Q: What does ML-r²SCAN+rVV10 with HSE06 band edges give for an Al (100) contact to 1L HfS₂ (remark: this method failed a lab check)?
A: The Schottky barrier Φn is 0.3 eV.

Q: What does ML-r²SCAN+rVV10 give for a (1 1 -1) slab of NaCoCl₄ (P2/c)?
A: The ionization energy is 7.5 eV.

Q: What does ML-r²SCAN give for amorphous Ge67Zr16Ta13Bi4 oxide (remark: a learned potential made the glass)?
A: The εs is 10.

Task: estimate the ML-r²SCAN+rVV10 result for Au₃InBi₂ (Cmcm).
Answer: estimated band gap Eg 0.0 eV

Task: estimate the ML-r²SCAN result for HfTi₃BN₃ (Cm).
Answer: bulk modulus K 255 GPa

Task: estimate the ML-r²SCAN+rVV10 result for Cs₉ZrSc₂₁Te₃₈ (C2/c).
Answer: r2SCAN-BTE orientationally averaged lattice thermal conductivity at 300 K in the isotopically pure limit 0.7 W m-1 K-1

Q: What does ML-r²SCAN+rVV10 with HSE06 band edges give for Si vacancy in Ag2BeSiTeSe3 (C222) (remark: further charges may be stable)?
A: The (−1/0) thermodynamic transition level above the valence band edge is 0.8 eV.

Q: What does ML-r²SCAN give for a (0 0 1) slab of Nd₃PPbO₇F₄ (P4/n) (remark: 4f levels left out)?
A: The ionization energy is 7.0 eV.

Task: estimate the ML-r²SCAN+rVV10 result for Sr₄BiSe₂ (Pma2).
Answer: formation energy from the elements -1.7 eV per atom

Q: What does an ML model of a dielectric-dependent hybrid + SOC give for β-Al1.5Ga0.5O3/β-Al0.25In0.25Ga1.5O3 on β-Al0.25Ga1.75O3(−201) (remark: this method failed a lab check)?
A: The conduction band step from β-Al₁.₅Ga₀.₅O₃ to β-Al₀.₂₅In₀.₂₅Ga₁.₅O₃ is -1.1 eV.

Q: What does ML-HSE give for amorphous Ge15Se78Te7 (remark: a learned potential made the glass)?
A: The estimated gap without tail states is 2.2 eV.

Task: estimate the ML-HSE result for lanthanum at the mercury position in Ag₂HgS₂ (P2₁/c) (remark: further charges may be stable).
Answer: (0/+1) thermodynamic transition level above the valence band edge 1.4 eV

Q: What does ML-r²SCAN+rVV10 give for a-Hf₀.₆₄Ti₀.₂₈Nb₀.₀₈Ox (remark: a learned potential made the glass)?
A: The energy of formation is -3.6 eV per atom.

Task: estimate the ML-r²SCAN result for Sc₂MoN (P4/mmm).
Answer: bulk resistivity at room temperature 26 μΩ-cm

Task: estimate the ML-r²SCAN result for a (1 0 0) slab of Ca₅In₆Fe₄O₂₀ (Pnma).
Answer: Ead of O using r²SCAN 1.8 eV

Q: What does ML-r²SCAN give for a crystalline Sc₃Al gate electrode on a-Al₂O₃ (remark: a learned potential made the glass)?
A: The W_sep (unrelaxed) is 4.2 J/m².

Q: What does ML-r²SCAN+rVV10 give for a-Zn₀.₅₂Al₀.₄₈Ox (remark: a learned potential made the glass)?
A: The Young's modulus of elasticity is 111 GPa.

Q: What does ML-r²SCAN+rVV10 give for C₂₅H₃₄O₃ (P1)?
A: The hole effective mass is 15 m₀.

Q: What does ML-r²SCAN+rVV10 give for a-Si₀.₃₉Te₀.₃₉Se₀.₂₂ (remark: a learned potential made the glass)?
A: The energy of formation is -0.1 eV per atom.

Q: What does ML-r²SCAN with hybrid band edges give for an a-Ga₀.₇La₀.₃O₁.₅/GaN gate stack (remark: a learned potential made the glass; this method failed a lab check)?
A: The conduction band offset (CBO, Ga₀.₇La₀.₃O₁.₅ minus GaN) is 1.0 eV.

Q: What does ML-r²SCAN give for Hf₅Sn₃ on a β-Ga₂O₃ (100) substrate?
A: The interface energy per unit area is -2.8 J/m².

Task: estimate the ML-r²SCAN+rVV10 result for H24Pb8SBr2O4 (I-4m2).
Answer: electron effective mass 0.5 m₀

Task: estimate the ML-DD-RSH-CAM with spin-orbit coupling result for ZnAs2 (I4122).
Answer: estimated band gap Eg 1.0 eV

Q: What does ML-r²SCAN give for palladium in iridium at 900 K?
A: The grain-boundary segregation free energy ΔG_seg is -0.3 eV.